Machine-learning estimates for possibly hypothetical materials.

Formula  Symmetry  Method  Remark  Result
Rb2HgH3Cl  Immm  ML-r2SCAN + spin-orbit coupling  -  conduction spin splitting 0.0 meV
niobium tin molybdenum sulfide (Nb4SnMo2S8)  R-3  ML-r2SCAN  -  magnetic moment 0.000 μB per atom
cesium aluminum oxide (CsAlO2)  R-3c  ML-DD-r2SCANH  -  excess of the least direct gap over the band gap by DD-r2SCANH 0.000 eV
Ca-Pd-Ni compound CaPd4Ni3  P4/mmm  ML-r2SCAN  probably metallic, and in good metals electrons carry most of the heat  minimum lattice thermal conductivity 0.86 W/(m K)
Sm2Ge26Ir9Pt3  Cmmm  ML-r2SCAN  -  interband ε2 (0.75 eV) 25.0
Sr3Np3BeCu2S9  C2  ML-r2SCAN shifted to the HSE06 gap  -  refractive index at 589 nm 2.96
zirconium rhodium gallium silicide (Zr3Rh4Ga2Si2)  Immm  ML-r2SCAN  -  elastic constant (C11) 255 GPa
Sr-Pt-Au-Ga compound Sr2Pt3AuGa4  P-1  ML-r2SCAN  -  interband ε2 (2 eV) 14.1
thallium vanadium silver selenide (Tl2V3Ag18Se14)  P-42m  ML-r2SCAN+rVV10  -  volume 23.0 Å³ per atom
Mn9Si6Ni6As5Pt9  R3m  ML-r2SCAN  -  longitudinal sound speed 4.59 km/s
BaLaScCuSnC6  P31m  ML-r2SCAN+rVV10  -  highest plasma frequency 3.77 eV
tetragonal BiOF(001) covered by cubic pyrochlore Ca2Ta2O7(110)  -  ML-r2SCAN+rVV10  -  interface dipole 0.40 eV
Hf3Pd12Au  P4/mmm  ML-r2SCAN  -  width of hyperbolic range 0.000 eV
copper magnesium thallium sulfide (CuMg2TlS4)  I-42m  ML-DD-r2SCANH with spin-orbit coupling  -  excess of the least direct gap over the band gap by DD-r2SCANH 0.000 eV
Zn(0001) on BaF2(111) (fluorite structure)  -  ML-r2SCAN+rVV10  this method failed a lab check  contact angle 107 degrees
Lu3Fe2As5P10  P3m1  ML-r2SCAN  -  width of hyperbolic range 0.000 eV
tin cobalt sulfide (Sn12Co5S)  C2/m  ML-r2SCAN+rVV10  -  largest spin moment within a sphere 0.57 μB
Mo3O2S4  Cm  ML-HSE06  -  predicted least direct gap 1.72 eV
Hf8Mn8Ga8PdAu7  P4/nmm  ML-r2SCAN  -  wavelength (dip in reflectance) 500 nm
Cu-Rh compound CuRh3  Pmmm  ML-r2SCAN  -  resistivity times mean free path along worst axis 8.8 ×10⁻¹⁶ Ω m²
Y-Rh-Ba compound YRh2Ba  R-3m  ML-r2SCAN  -  interband ε2 (2 eV) 14.7
Tl5Te3Se3  P4/mbm  ML-r2SCAN+rVV10  -  resistivity times mean free path along best axis 27.7 ×10⁻¹⁶ Ω m²
La3Cr2Sn4Bi3O24  P21/c  ML-r2SCAN+U  -  hydrostatic bulk modulus 118 GPa
Mn2CoGaN  C2/m  ML-r2SCAN  -  magnetic moment 0.001 μB per atom